Surrogate-model predictions

Calculations on Ga_N–Feᵢ in 2H-AlN with ML-estimated HSE06 hybrid DFT (remark: shallow levels aren't counted) yield a charge-state transition level (−2/−1) under the CBM of 0.72 eV.